CaZrSe3 (P63/mmc), (10-10) surface by ML-r2SCAN+rVV10 => work function 5.10 eV
Sc5ZrNi6 (Cmmm, No. 65) by ML-DFT (r2SCAN) => estimated band gap 0.00 eV
La16Ir15AsO48 (P1, No. 1) by ML-DFT (r2SCAN) => bulk modulus 177 GPa
Li4Sc3In3Cu2S12 (I-4) by ML-DFT (r2SCAN) (remark: without LO-TO splitting) => highest zone-center phonon frequency 410 cm-1